This document contains no calculations or measurements, only machine-learned estimates of what each named method would give. Some random noise has been added.

With the ML-predicted r2SCAN functional, the dopant segregation energy (positive if the dopant prefers the semiconductor interior to every interface site) for substitutional Bi on the Ge site at the TaSi2/Ge(110) interface (remark: an idealized interface) works out to about -1.10 eV.
Based on ML-predicted r2SCAN, the minimum segregation energy (interface minus semiconductor interior, at the most favourable site) for the Sn_Si substitutional defect at the interface of SiGe(110) with an overlayer of TiNi (remark: an idealized interface) is estimated at about -0.49 eV.
The table lists the ML-predicted r2SCAN interface segregation energy for the vanadium interstitial at the interface of SiGe(110) with an overlayer of C49-TiSi2 (remark: an idealized interface) as -2.37 eV.
The value we adopt for the ML-predicted r2SCAN dopant segregation energy (best interface site relative to the semiconductor interior, negative if the interface is preferred) of an interface between Pb and SiGe(110) containing the Mn interstitial (remark: an idealized interface) is about -1.0 eV.
According to ML-predicted r2SCAN, the segregation energy (dopant energy at the best interface site minus that inside the semiconductor) for substitutional Te placed at the NiB-on-Si(110) interface (remark: an idealized interface) equals about -1.9 eV.
For a system consisting of a single Te atom replacing Si at the junction of Pb (fcc) and Si(001) (remark: an idealized interface), the ML-predicted r2SCAN interface segregation energy is -2.10 eV.
In the ML-predicted r2SCAN description of Hf5Ge3 on Si(110) with substitutional Ga on the Si site at the interface (remark: an idealized interface), the interface segregation energy (lowest-energy interface site minus semiconductor bulk site) is -0.8 eV.
Estimated segregation energy (final minus initial energy as the dopant leaves the semiconductor interior for the best interface site) for an interface between YZn and Si(110) containing interstitial Mo (remark: an idealized interface) (ML-predicted r2SCAN): -2.1 eV.
We consider the Be_Ge substitutional defect at the Ni3Ge/Ge(001) interface (remark: an idealized interface), for which the ML-predicted r2SCAN segregation energy (minimum dopant energy over interface sites minus its energy within the semiconductor) is -1.54 eV.
The segregation energy obtained with ML-predicted r2SCAN for Al at an interstitial site at the junction of Eu and Ge(001) (remark: an idealized interface) is -3.7 eV.
The short answer is that the ML-predicted r2SCAN energy of segregation (dopant at the optimal interface site minus dopant in the semiconductor) for one Mn atom in an interstitial position at the interface of TaGe2 on Si(001) (remark: an idealized interface) is -2.20 eV.
The bulk-to-interface transfer energy (dopant energy at the best interface site minus that in the semiconductor) that ML-predicted r2SCAN assigns to interstitial Co at the junction of LaGe and Si(001) (remark: an idealized interface) is -1.22 eV.
The ML-predicted r2SCAN data give the interfacial segregation energy for Na at an interstitial site in the interfacial region of amorphous Nb0.9Ti0.1O2.45/SiGe(001) (remark: an idealized interface; a learned potential made the glass) as about -3.7 eV.
